All values below are estimates from a machine-learned model of what the named method would give, not calculations or measurements. Some random noise has been added.

Property: dopant segregation energy (positive if the dopant prefers the semiconductor interior to every interface site); system: a substitutional Al atom at the interface between Er<sub>5</sub>Si<sub>3</sub> and silicon(100) (remark: an idealized interface); surrogate DFT-r2SCAN value: -1.1 eV.
For the binding energy of the complex (> 0 is attractive) for neutral pair from neutral constituents of the C_O–Ti_i pair in α-quartz GeO2 (P3121), surrogate DFT-HSE06 yields 4.26 eV.
Note on Al on the Si sublattice where YZn meets silicon(100) (remark: an idealized interface): interface segregation energy (referenced to the dopant inside the semiconductor, negative if the best interface site attracts it) with surrogate DFT-r2SCAN is about -1.10 eV.
The value we adopt for the surrogate DFT-HSE06 E_bind (positive means attraction) for neutral pair from neutral constituents of As on C's site next to interstitial Zn in 3C-SiC (F-43m) is about 0.2 eV.
For F on Se's site next to Ti on Zn's site in zinc-blende ZnSe (F-43m), the surrogate DFT-HSE06 binding energy of the complex (neutral defects, > 0 is attractive) is 1.51 eV.
For a complex of one vacancy and four Sn on adjoining lattice sites in diamond-cubic Ge (Fd-3m) after capturing interstitial Pt, the surrogate DFT-HSE06 trap binding energy (last interstitial only, all species neutral, positive if trapped) is about 2.07 eV.
The predicted binding energy of the complex for neutral defects (> 0 is attractive) for the Au interstitial complexed with the Zr interstitial in germanium (Ge), using surrogate DFT-HSE06, is 1.7 eV.
In this work, the segregation energy per dopant atom for the Au_i defect in the interfacial region of vanadium (bcc)/germanium(100) (remark: an idealized interface) at the surrogate DFT-r2SCAN level is about -2.7 eV.
The interfacial segregation energy (energy at the preferred interface site, taking the semiconductor interior as zero) for the Nb_i defect at the interface that germanium(100) forms with a-AlLaO<sub>3</sub> (remark: an idealized interface; a learned potential made the glass), according to surrogate DFT-r2SCAN, is -2.11 eV.
Note that the surrogate DFT-HSE06 binding energy (positive if they attract) (between neutral defects) for a vacancy–S defect pair (VO–SO) in B4 ZnO is -0.3 eV.
Checked the surrogate DFT-HSE06 complex binding energy for neutral defects (positive = bound) for a nearest-neighbor Ag_Zr–Cr_Zr pair in baddeleyite (ZrO2) and got 1.43 eV.
What does surrogate DFT-HSE06 give for the binding energy of the complex for neutral pair from neutral constituents (> 0 is attractive) of the vanadium interstitial adjacent to the Pt interstitial in quartz (SiO2) (#154)? 1.8 eV.
With surrogate DFT-r2SCAN, the interface segregation energy for the Cr_i defect sitting between the a-Ga<sub>0.7</sub>La<sub>0.3</sub>O<sub>1.5</sub> film and the silicon(100) surface (remark: an idealized interface; a learned potential made the glass) is -0.4 eV.
With surrogate DFT-HSE06, the binding energy (positive if they attract) (between neutral defects) for Cd on Cu's site next to interstitial Cl in Cu2O (Pn-3m) is about 2.0 eV.
[surrogate DFT-HSE06] The complex binding energy (energy released on pairing) for neutral pair from neutral constituents for the As-Nb pair (As_Ce–Nb_i) in ceria (CeO2) is 2.82 eV.
[surrogate DFT-HSE06] The binding energy of the complex for neutral defects (isolated defects minus complex) for the Cl–Nb complex ($\mathrm{Cl_{Ge}}$–$\mathrm{Nb_{i}}$) in diamond-cubic Ge (Fd$\bar{3}$m) is 2.6 eV.
